| crystal | symmetry | system | functional | remark | result |
|---|---|---|---|---|---|
| film of Li(100) [Im-3m] on SrSe(100) [Fm-3m] | - | - | ML-r2SCAN+rVV10 | this method failed a lab check | W_sep 0.50 J/m² |
| a-BSiOx (B:Si = 53:47) | - | - | ML-r2SCAN | a learned potential made the glass | dielectric constant κ (static) 3.64 |
| palladium tantalum oxide (PdTa2O7) | P21212, #18 | - | ML-HSE06 | - | high-frequency relative permittivity 6.10 |
| magnesium iron chloride (Mg2FeCl6) | P42/mnm, #136 | (100) face | ML-r2SCAN+U | - | specific surface energy 0.34 J/m² |
| Hg0.3125Mg0.6875S0.0625Se0.9375–CdMgSe (Cd content 81.25%) heterointerface, coherently strained to (110)-oriented InAs | - | - | ML-HSE06 + spin-orbit coupling | this method failed a lab check | ΔE_c (second layer relative to the first layer) 0.01 eV |
| Ca2In3Sn4 intermetallic | C2/m, #12 | - | ML-r2SCAN | - | ħω_p 4.63 eV |
| Fe2ZrGa intermetallic | Fm-3m, #225 | (110) face | ML-r2SCAN | - | workfunction 3.93 eV |
| zinc molybdenum oxide (Zn2Mo3O8) | C2/m, #12 | - | ML-r2SCAN+U | - | electron effective mass m* 7.1 m0 |
| LiCo3Ga4 intermetallic | Im-3m, #229 | - | ML-r2SCAN+rVV10 | - | incompressibility 138 GPa |
| strontium hafnium sulfide (Sr2Hf3S8) | C2/m, #12 | substitutional F on the Sr site | ML-DD-RSH-CAM | further charges may be stable | (+/0) charge transition level above the VBM 1.20 eV |
| CoCaP4O12 | C2/c, #15 | - | ML-r2SCAN+U | without LO-TO splitting | highest optical phonon frequency at Γ 1333 cm⁻¹ |
| InAsO4 (indium(III) arsenate) | P2/c, #13 | missing O atom | ML-r2SCAN with HSE06 band edges | further charges may be stable | (+/0) charge transition level above the VBM 2.51 eV |
| amorphous Ti68Hf32 oxide | - | - | ML-r2SCAN+rVV10 | a learned potential made the glass | mass density 5.83 g/cm3 |
| Ti2Y2O5Se2 | I4/mmm, #139 | - | ML-r2SCAN | - | static dielectric constant κ 39.0 |
| AlCuGeSe4 | I-4, #82 | - | ML-r2SCAN+rVV10 | - | electron effective mass m* 0.50 m0 |
| Pd(111) on HfO2(210) (polar orthorhombic hafnia structure) | - | - | ML-r2SCAN+rVV10 with HSE06 band edges | - | n-type Schottky barrier 3.38 eV |